Ta5TiC3S6 (Fmmm) was studied in ML-r2SCAN, where its bulk modulus equals 84 GPa. CaMg4Sc8 (R-3m) was studied in ML-r2SCAN, where its plasma frequency equals 1.88 eV.